Predictions of a model fitted to DFT for real and hypothetical materials (not simulated directly):

ML-TASK run on ordered Mg0.5Cd0.5O (#194) finished: predicted Eg = 2.56 eV
ML-HSE06 on a learned potential's paths run on In1 Li3 Mg6 Mo3 N12 (#2), migration of the N vacancy, ion charge: -3, path: the easiest finished: diffusion energy barrier = 1.51 eV
ML-HSE06 run on lithium manganese plutonium sulfide Li3MnPu2S6 (#12) finished: predicted Eg = 0.12 eV
ML-r2SCAN+U and HSE06 run on H3 Ni1 O7 S1 Tb1 (#62) finished: static εr = 8.2
ML-r²SCAN run on amorphous SiO2/HfO2 with a dipole layer of Sc oxide (10.9×10¹⁴ cations/cm²) (remark: a learned potential made the glass; this method failed a lab check; the HfO2 is largely crystalline) finished: Vt shift = -0.118 V
ML-r²SCAN run on Sb1 Zn4(101) surface (#139) finished: E_vac − EF = 4.33 eV
ML-r2SCAN+rVV10 run on two-layer KC3H3O3 slab (remark: this method failed a lab check) finished: separation energy per unit area = 0.223 J/m²
ML-HSE06 run on Be6 C2 Mn1 N2 (#21) finished: ion-clamped dielectric constant = 6.17
ML-HSE06+D3 run on Ca9As2Se6 (Cmcm), neutral Se vacancy, Se-rich finished: energy of formation = 4.90 eV
ML-r²SCAN run on Ca1 Ge2 O15 P2 Sr5 (#2) finished: mh* = 8.6 m₀
ML-HSE06 run on strontium tin sulfide Sr2SnS4 (#40), vanadium substituting for Sn (remark: further charges may be stable) finished: charge-state transition level (0/1-) referenced to the VBM = 2.04 eV
ML-r2SCAN with HSE06's shift run on amorphous As36Bi9Se42Te13 (remark: a learned potential made the glass; this method failed a lab check) finished: predicted Tauc gap = 1.18 eV
ML-HSE06 + spin-orbit coupling run on junction between In0.375Ga0.625As0.8125P0.1875 and Al0.25In0.75P on a (001) GaAs substrate (remark: this method failed a lab check) finished: valence band step from In0.75Al0.25P to In0.375Ga0.625As0.8125P0.1875 = 0.56 eV
ML-r²SCAN run on non-crystalline As36Te52Se12 (at.%) (remark: a learned potential made the glass) finished: dielectric constant κ (static) = 23.7
ML-HSE06 run on SrWON2 (P1), interstitial H (remark: further charges may be stable) finished: charge-state transition level (1+/0) referenced to the VBM = 1.42 eV
an ML model of a dielectric-dependent hybrid + spin-orbit coupling run on junction between β-Al1.25In0.25Ga0.5O3 and β-In0.25Al0.75GaO3 on a (−201) β-Al0.75In0.5Ga0.75O3 substrate (remark: this method failed a lab check) finished: valence band step from β-Al0.75In0.25GaO3 to β-Al1.25In0.25Ga0.5O3 = -0.17 eV
ML-r²SCAN run on Li3 Mg2 O6 Sb1 (#12) finished: mh* = 2.76 m₀
ML-HSE06 run on beta-K2SO4-type rubidium tetrabromozincate finished: predicted Eg = 5.03 eV
ML-r²SCAN run on Al2 B2 Co3 Fe1 Pd2 (#12) finished: plasma energy ħω_p = 2.90 eV
ML-r²SCAN run on Ge3 Mo3 Ru1 V1 (#8) finished: incompressibility = 212 GPa
ML-HSE06 run on Pt9ZnSn2 intermetallic (#123) finished: predicted Eg = 0.00 eV
ML-r2SCAN+rVV10 run on strontium magnesium cadmium phosphide Sr21MgCdP18 (#160) finished: mh* = 1.61 m₀
ML-r2SCAN+U+rVV10 run on indium sodium manganese chloride InNaMnCl6 (#149) finished: electron effective mass = 0.67 m₀
ML-r2SCAN+U run on lanthanum copper oxide La8Cu7O19 (#2) finished: predicted Eg = 1.16 eV